# ML estimates for real and hypothetical materials (not first-principles results)

crystal & functional & remark & work of separation [J/m²] \\
\hline
hexagonal NiSb(0001) grown on orthorhombic Pt$_2$Ge$_3$(100) & ML-r2SCAN+rVV10 & this method failed a lab check & 3.18 \\
trigonal SiTe$_2$(0001) grown on cubic Ag$_2$O(110), fit 2 & ML-r2SCAN+rVV10 & this method failed a lab check & 0.83 \\
orthorhombic CrB(010) grown on tetragonal Nb$_3$Si(100), fit 4 & ML-r2SCAN+rVV10 & this method failed a lab check & 4.99 \\
tetragonal RuO$_2$(100) grown on monoclinic ZnSiO$_3$(100), fit 3 & ML-r2SCAN+rVV10 & this method failed a lab check & 0.86 \\
cubic K(110) grown on cubic NdMg$_2$(110) & ML-r2SCAN+rVV10 & this method failed a lab check & 0.71 \\
F-43m AlSb(100) on Im-3m Nb(110) & ML-r2SCAN+rVV10 & this method failed a lab check & 2.61 \\
cubic Mo(100) grown on rhombohedral NaRhO$_2$(10$\bar{1}$4) & ML-r2SCAN+rVV10 & this method failed a lab check & 3.34 \\
P42/mnm IrO2(100) on P21/m Nb2Se3(10-1) & ML-r2SCAN+rVV10 & this method failed a lab check & 1.01 \\
hexagonal WN(10$\bar{1}$2) grown on orthorhombic BaTiO$_3$(010) & ML-r2SCAN+rVV10 & this method failed a lab check & 2.33 \\
P-3m1 La2O3(0001) on P21/c As2Se3(010) & ML-r2SCAN+rVV10 & this method failed a lab check & 0.40 \\
Pnma BaCu2Se2(001) on P41212 MgAs4(100) & ML-r2SCAN+rVV10 & this method failed a lab check & 0.98 \\
hexagonal AuSn(10$\bar{1}$1) grown on cubic CeO$_2$(110) & ML-r2SCAN+rVV10 & this method failed a lab check & 1.13 \\
tetragonal BaHCl(001) grown on cubic SrTe(100) & ML-r2SCAN+rVV10 & this method failed a lab check & 0.43 \\
monoclinic SrGeO$_3$(10$\bar{1}$) grown on orthorhombic CdP$_2$(010) & ML-r2SCAN+rVV10 & this method failed a lab check & 0.66 \\
orthorhombic Ru$_2$Si(001) grown on trigonal Pr$_2$O$_2$Se(0001) & ML-r2SCAN+rVV10 & this method failed a lab check & 1.51 \\
hexagonal NbSi$_2$(0001) grown on hexagonal Ru(10$\bar{1}$0), fit 2 & ML-r2SCAN+rVV10 & this method failed a lab check & 5.43 \\